ML estimates for materials that may not exist:

According to ML-r2SCAN, MgCaSe2 (space group P3m1) has a hole polaron binding of 70 meV. At the ML-r2SCAN level, PdPN2 (space group #122) shows a hole polaron binding of 58 meV. According to ML-r2SCAN, AcCl3 (space group R-3c) has a hole polaron binding of 161 meV. According to ML-r2SCAN, Pb3As2O8 (space group C2) has a hole polaron binding of 201 meV. According to ML-r2SCAN, Ti2InBi3S10 (space group #5) has a hole polaron binding of 44 meV. According to ML-r2SCAN+rVV10 and r2SCAN, Sr4In6Te5S10 (space group Cmc21) has a hole polaron binding of 56 meV. According to ML-r2SCAN+rVV10 and r2SCAN, Cs2Sn5Te2Se6S14 (space group #6) has a hole polaron binding of 48 meV. At the ML-r2SCAN level, LiBa4Ga3N6 (space group #229) shows a hole polaron binding of 113 meV. At the ML-r2SCAN level, CaTm2Se4 (space group Pnma) shows a hole polaron binding of 51 meV. At the ML-r2SCAN level, Sr3Y4MgNb2Si4O23 (space group #44) shows a hole polaron binding of 433 meV. According to ML-r2SCAN+rVV10 and r2SCAN, LaSCl (space group #62) has a hole polaron binding of 91 meV. According to ML-r2SCAN, Cu4SnP10 (space group R3m) has a hole polaron binding of 2.59 meV.